Neural-network predictions for materials that may not exist:

[ML-r2SCAN meta-GGA] PmY4TlPPd14 in Im-3m: C_abs/V of a small sphere in water (700–1350 nm) = 5.70 μm²/μm³